Learned estimates of DFT results for real and hypothetical materials (not simulated directly):

When TbBiO3 (R3c) is calculated with ML-HSE06, the formation energy per atom is -2.38 eV/atom. We ran ML-r2SCAN on CrAl2C2 (C2) and found that its ωp is 1.79 eV. When KAgP2O6 (P21/c) is calculated with ML-r2SCAN, the estimated Eg is 3.43 eV. When single-layer ZrNCl contacted by RhTe2 is calculated with ML-r²SCAN+rVV10, the unrelaxed work of adhesion is 0.22 J m⁻². When the (11-1) surface of La24BiY7O48 (Cm) is calculated with ML-r2SCAN, the E_surf is 0.89 J m⁻². When the (101) surface of NaInP2 (P-421m) is calculated with ML-r2SCAN, the ionization potential (IP) is 4.02 eV. We ran ML-r²SCAN+rVV10 with HSE06 band edges on a S-on-Zn antisite defect (S_Zn) in ZnBe13S15 (P3m1) (remark: further charges may be stable) and found that its E(0/1-) - E_VBM is 1.58 eV. We ran ML-HSE06 + spin-orbit coupling on Zn0.4375Mg0.5625Se/In0.6875Al0.3125As on InP(001) (remark: this method failed a lab check) and found that its VBO (Zn0.4375Mg0.5625Se − In0.6875Al0.3125As) is -1.27 eV.